Estimated by a model fitted to DFT

cubic RuAl(110)/hexagonal MgB<sub>2</sub>(0001)
functional: ML-estimated r2SCAN+rVV10
W<sub>sep</sub>: 5.1 J/m²

Ru(0001)–TiSi(110) (FeB type) interface
functional: ML-estimated r2SCAN+rVV10
remark: this method has passed no lab check, and failed one on pairs that react
W<sub>sep</sub>: 4.3 J/m²

cubic KMgH<sub>3</sub>(110)/cubic GaAs(110)
functional: ML-estimated r2SCAN+rVV10
W<sub>sep</sub>: 1.1 J/m²

CoAl(110) on SnO2-ended BaSnO3(001) (cubic perovskite structure)
functional: ML-estimated r2SCAN+rVV10
remark: this method failed a lab check: a work of adhesion's change between two substrates
W<sub>sep</sub>: 2.1 J/m²

Bi(0001)–BeAl<sub>2</sub>O<sub>4</sub>(101) (olivine type) interface
functional: ML-estimated r2SCAN+rVV10
remark: this method failed a lab check: a work of adhesion's change between two substrates
W<sub>sep</sub>: 0.5 J/m²

hexagonal Zr<sub>5</sub>Si<sub>3</sub>(10-10)/cubic NiAl(110)
functional: ML-estimated r2SCAN+rVV10
W<sub>sep</sub>: 3.5 J/m²

Cu<sub>3</sub>Au(111)–N-terminated Ta<sub>2</sub>N(−12−11) (ε-Fe2N type) interface
functional: ML-estimated r2SCAN+rVV10
remark: this method has passed no lab check, and failed one on pairs that react
W<sub>sep</sub>: 2.7 J/m²

orthorhombic YGe(111)/tetragonal ScVO<sub>4</sub>(101)
functional: ML-estimated r2SCAN+rVV10
remark: this method failed a lab check: work of separation
W<sub>sep</sub>: 1.9 J/m²